{"formula": "Ba3(BO3)P", "sg": "#194", "case": "Sn_{B} defect, in the growth that favours it most", "xc": "ML-r²SCAN with HSE06 band edges", "remark": "further charges may be stable", "midgap formation energy [eV]": 1.9}
{"formula": "Pb(111) on a SrVO3(110) (cubic perovskite type) substrate", "xc": "ML-r²SCAN+rVV10", "remark": "this method failed a lab check", "W_sep [J/m^2]": 0.5}